Predictions of a model fitted to DFT for materials that may not exist (not simulated directly).

When the Zr2Pd/4H-SiC(000-1) interface is calculated with ML-r²SCAN, the interface energy is 1.01 J/m².
We ran ML-r²SCAN on the NiSi2/GaAs(110) interface and found that its interface energy is 0.98 J/m².